Estimates for ideal, clean interfaces

Formula; Theory; Remark; W_sep [J m⁻²]
orthorhombic titanium digermanide (001)/rhombohedral magnesium titanate (0001); surrogate r2SCAN+rVV10; this method failed a lab check: work of separation; 1.08
cubic NdHg(111)/trigonal hafnium disulfide (0001); surrogate r2SCAN+rVV10; this method failed a lab check: work of separation; 1.53
α-cristobalite-type silica(111) with a lithium(110) overlayer; surrogate r2SCAN+rVV10; this method failed a lab check: a work of adhesion's change between two substrates; 1.44
hexagonal Al₅C₃N(0001)/rhombohedral SnSb₂Te₄(0001); surrogate r2SCAN+rVV10; -; 0.38
C2/m Ni3Sn4(001) on Pnnm OsP2(101); surrogate r2SCAN+rVV10; this method failed a lab check: work of separation; 2.33
hexagonal pentatitanium trisilicide (0001)/trigonal SrMg₂N₂(0001); surrogate r2SCAN+rVV10; this method failed a lab check: work of separation; 2.35
cubic tantalum(110)/tetragonal CoPt(001); surrogate r2SCAN+rVV10; -; 5.96
cubic gallium nitride (111)B/trigonal zirconium diselenide (0001); surrogate r2SCAN+rVV10; -; 0.55
orthorhombic platinum tetrafluoride (010)/hexagonal tungsten disulfide (0001); surrogate r2SCAN+rVV10; -; 0.5
Fm-3m ThGe(100) on Pm-3m SrMg(100); surrogate r2SCAN+rVV10; -; 1.56
tungsten(111) (Pm-3n)/cubic LaMg₂(111); surrogate r2SCAN+rVV10; -; 3.43
hexagonal LaZn₅(0001)/cubic aluminum(111); surrogate r2SCAN+rVV10; -; 2.42
P63/mmc Er(0001) on I41/amd YVO4(100); surrogate r2SCAN+rVV10; this method failed a lab check: work of separation; 2.41
C49-type titanium disilicide (111) with an yttrium(0001) overlayer; surrogate r2SCAN+rVV10; this method has passed no lab check, and failed one on pairs that react; 3.11
P63/mcm Zr5Al3C(10-10) on I-42d ZnSnAs2(110); surrogate r2SCAN+rVV10; this method failed a lab check: work of separation; 2.3
hexagonal tantalum diboride (0001)/orthorhombic hafnium monosilicide (110); surrogate r2SCAN+rVV10; -; 4.01
hexagonal ruthenium(0001)/orthorhombic antimony trisulfide (100); surrogate r2SCAN+rVV10; this method failed a lab check: work of separation; 2.16
R-3m LiPb(11-20) on P6/mmm ScB2(10-11); surrogate r2SCAN+rVV10; -; 1.68
tetragonal rubidium azide (001)/tetragonal strontium hydride bromide (001); surrogate r2SCAN+rVV10; -; 0.42
cubic NbIr₃(100)/orthorhombic copper diselenide (101); surrogate r2SCAN+rVV10; -; 3.63
R-3m Bi2Te2Se(0001) on R-3c Ga2O3(0001); surrogate r2SCAN+rVV10; -; 0.38
tantalum pentoxide (100) with a nickel(111) overlayer; surrogate r2SCAN+rVV10; this method failed a lab check: a work of adhesion's change between two substrates; 1.22
zinc blende-type silicon carbide (110) with an iron(110) overlayer; surrogate r2SCAN+rVV10; this method failed its lab check; 3.86
hexagonal CaIn₂P₂(0001)/monoclinic arsenic telluride (001); surrogate r2SCAN+rVV10; -; 0.99
cubic Co₂FeAl(110)/cubic rubidium hexachloroplumbate (110); surrogate r2SCAN+rVV10; this method failed a lab check: work of separation; 1.56
cubic BaNbO₃(110)/cubic terbium monotelluride (100); surrogate r2SCAN+rVV10; -; 0.97
sodium fluoride (001) with a palladium(001) overlayer; surrogate r2SCAN+rVV10; this method failed a lab check: a work of adhesion's change between two substrates; 0.46
hexagonal Pt₂B(10-10)/tetragonal chromium dioxide (101); surrogate r2SCAN+rVV10; -; 2.28
trigonal V₆C₅(0001)/silica(101) (P4₁2₁2); surrogate r2SCAN+rVV10; this method failed a lab check: work of separation; 2.89
orthorhombic ditungsten carbide (010)/hexagonal chromium antimonide (10-10); surrogate r2SCAN+rVV10; -; 2.96
hexagonal LiPd(10-10)/trigonal GST(0001); surrogate r2SCAN+rVV10; this method failed a lab check: work of separation; 1.43
cubic LaZn(100)/cubic LaMg₃(111); surrogate r2SCAN+rVV10; -; 2.06